Surrogate-model predictions

According to ML-estimated r2SCAN+rVV10, tetragonal TmOI (001) covered by tetragonal ZnSiAs₂ (100) has a work of separation of 0.21 J/m².

According to ML-estimated r2SCAN+rVV10, P21/c Pt5Se4(001) on Pa-3 ZnSe2(110) (remark: this method failed a lab check: work of separation) has a work of separation of 0.72 J/m².

At the ML-estimated r2SCAN+rVV10 level, hexagonal Tm (101̄1) covered by hexagonal Dy (0001) shows a work of separation of 2.27 J/m².

According to ML-estimated r2SCAN+rVV10, hexagonal BaAg₅ (101̄0) covered by orthorhombic HfSi₂ (010) has a work of separation of 2.39 J/m².

According to ML-estimated r2SCAN+rVV10, monoclinic BaBiO₃ (101̄) covered by monoclinic CuAl (112̄) (remark: this method failed a lab check: work of separation) has a work of separation of 2.85 J/m².

According to ML-estimated r2SCAN+rVV10, orthorhombic BaCO₃ (100) covered by cubic HfB₁₂ (111) (remark: this method failed a lab check: work of separation) has a work of separation of 0.97 J/m².

At the ML-estimated r2SCAN+rVV10 level, rhombohedral TlBiTe₂ (101̄4) covered by tetragonal VNi₃ (112) (remark: this method failed a lab check: work of separation) shows a work of separation of 2.33 J/m².

According to ML-estimated r2SCAN+rVV10, Pbcn W2C(010) on I-42d CuGaS2(103) (remark: this method failed a lab check: work of separation) has a work of separation of 2.65 J/m².

At the ML-estimated r2SCAN+rVV10 level, hexagonal MoN (112̄0) covered by hexagonal Pt₂B (101̄0) shows a work of separation of 3.82 J/m².

At the ML-estimated r2SCAN+rVV10 level, cubic LiCl (100) covered by hcp Er (0001) (remark: this method failed a lab check: work of separation) shows a work of separation of 0.5 J/m².

According to ML-estimated r2SCAN+rVV10, CsCl-type HoRh (110) covered by body-centered cubic Mo (110) has a work of separation of 3.54 J/m².

At the ML-estimated r2SCAN+rVV10 level, Pa-3 CuS2(110) on Cmc21 BaMgF4(010) (remark: this method failed a lab check: work of separation) shows a work of separation of 0.32 J/m².

At the ML-estimated r2SCAN+rVV10 level, orthorhombic MgSiN₂ (100) covered by orthorhombic CuSe₂ (001) (remark: this method failed a lab check: work of separation) shows a work of separation of 1.61 J/m².

According to ML-estimated r2SCAN+rVV10, P4/mmm MnIr(112) on Pm-3m NbIr3(110) has a work of separation of 6.2 J/m².

At the ML-estimated r2SCAN+rVV10 level, orthorhombic MoP₂ (021) covered by fcc Cu (111) shows a work of separation of 2.75 J/m².

According to ML-estimated r2SCAN+rVV10, cubic AlP (111)A covered by trigonal BaMg₂As₂ (0001) has a work of separation of 1.17 J/m².

According to ML-estimated r2SCAN+rVV10, a Pt (111)/lithiophosphate-type Li₃PO₄ (110) stack (remark: this method failed a lab check: a work of adhesion's change between two substrates) has a work of separation of 0.69 J/m².

According to ML-estimated r2SCAN+rVV10, monoclinic As₂S₃ (010) covered by orthorhombic Cu₃Sn (021) (remark: this method failed a lab check: work of separation) has a work of separation of 0.68 J/m².

At the ML-estimated r2SCAN+rVV10 level, cubic PbSe (110) covered by orthorhombic IrSi (101) (remark: this method failed a lab check: work of separation) shows a work of separation of 1.07 J/m².

At the ML-estimated r2SCAN+rVV10 level, monoclinic ZrSe₃ (001) covered by hexagonal Pt₂Ge (101̄0) (remark: this method failed a lab check: work of separation) shows a work of separation of 0.94 J/m².

At the ML-estimated r2SCAN+rVV10 level, trigonal ZrSe₂ (0001) covered by tetragonal FePd (001) (remark: this method failed a lab check: work of separation) shows a work of separation of 1.69 J/m².

At the ML-estimated r2SCAN+rVV10 level, a Cd (0001)/Si-terminated A15-type V₃Si (111) stack (remark: this method has passed no lab check, and failed one on pairs that react) shows a work of separation of 1.79 J/m².

At the ML-estimated r2SCAN+rVV10 level, a Ca (111)/TiSi₂ (001) (C49 type) stack (remark: this method has passed no lab check, and failed one on pairs that react) shows a work of separation of 1.86 J/m².

At the ML-estimated r2SCAN+rVV10 level, Cmmm Ta5B6(010) on Pm-3m BaNbO3(100) shows a work of separation of 2.46 J/m².

According to ML-estimated r2SCAN+rVV10, fcc Cu (100) covered by P-Ti₃AlC (111) has a work of separation of 3.95 J/m².

At the ML-estimated r2SCAN+rVV10 level, tetragonal W₂B (001) covered by CuAu-type NbIr (110) shows a work of separation of 6.59 J/m².

According to ML-estimated r2SCAN+rVV10, CuAu-type NbIr (100) covered by cubic HfC (100) has a work of separation of 3.8 J/m².

At the ML-estimated r2SCAN+rVV10 level, body-centered cubic Mo (110) covered by hexagonal TaB₂ (0001) shows a work of separation of 5.73 J/m².

According to ML-estimated r2SCAN+rVV10, tetragonal MnO₂ (101) covered by cubic YIr₂ (111) (remark: this method failed a lab check: work of separation) has a work of separation of 3.74 J/m².

According to ML-estimated r2SCAN+rVV10, orthorhombic BaCO₃ (001) covered by cubic HoTl (100) (remark: this method failed a lab check: work of separation) has a work of separation of 1.34 J/m².

At the ML-estimated r2SCAN+rVV10 level, cubic Si (110) covered by tetragonal Y₂BiO₂ (103) (remark: this method failed a lab check: work of separation) shows a work of separation of 1.57 J/m².

According to ML-estimated r2SCAN+rVV10, P4/mmm CuAu(110) on Fm-3m TiN(100) has a work of separation of 1.65 J/m².